Values estimated by a neural network for real and hypothetical materials:

an ML model of the study of a defect (r2SCAN, against HSE06's band edges) run on Sc2Mo3O12 (Pbcn), interstitial Ga (remark: further charges may be stable) finished: defect formation energy E_f (E_F at midgap, most favorable chemical potentials) = 0.22 eV
ML-r2SCAN+rVV10 run on AuScLi(0 1 1) surface (#63) finished: γ_surf = 1.22 J/m^2